Estimates for ideal, clean interfaces

compound & method & remark & ideal work of separation [J/m2] \\
\hline
tetragonal CuAl2(110) grown on orthorhombic BeO2H2(101) & ML-predicted r²SCAN+rVV10 & this method failed a lab check: work of separation & 0.96 \\